A fitted model's guesses for possibly hypothetical materials (not calculations).

interface between NbPtSi and GaN(10-10) by ML-r²SCAN with HSE06 band edges (remark: this method failed a lab check) => electron barrier height 0.89 eV
CsRbCoPt2O6 [Cmm2] by ML-r²SCAN+U => electron effective mass 7.7 m_e
Bi0.45Se0.38S0.17 glass by ML-r²SCAN+rVV10 (remark: a learned potential made the glass) => dens. 6.46 g/cm^3
Cu3RuBr8 [C222] by ML-r²SCAN+rVV10 => formation enthalpy -0.38 eV atom⁻¹